Surrogate-model predictions

Fm-3m Ni(110) on a P21/m TaSe3(10-2) substrate; ML-estimated r²SCAN+rVV10; interfacial work of separation: 2.3 J/m2
Im-3m Mo(111) on a Pm-3m VTc(111) substrate; ML-estimated r²SCAN+rVV10; interfacial work of separation: 7.4 J/m2
film of Be(0001) on tetragonal zirconia-structured HfO2(101); ML-estimated r²SCAN+rVV10 (remark: this method failed a lab check: a work of adhesion's change between two substrates); interfacial work of separation: 1.2 J/m2
Pm-3m NdCd(110) on an I4/mmm Bi2O2Se(103) substrate; ML-estimated r²SCAN+rVV10 (remark: this method failed a lab check: work of separation); interfacial work of separation: 2.3 J/m2
Fm-3m Ag(100) on a P63/mmc TaS2(0001) substrate; ML-estimated r²SCAN+rVV10; interfacial work of separation: 1.4 J/m2
C2/m CoGe(110) on a Fm-3m Ag(110) substrate; ML-estimated r²SCAN+rVV10; interfacial work of separation: 2.2 J/m2
Pm-3n Nb3Au(111) on a Fm-3m Fe3Al(111) substrate; ML-estimated r²SCAN+rVV10; interfacial work of separation: 5 J/m2
P4/mmm FePt(101) on a P63/mmc BaNiO3(10-10) substrate; ML-estimated r²SCAN+rVV10 (remark: this method failed a lab check: work of separation); interfacial work of separation: 0.9 J/m2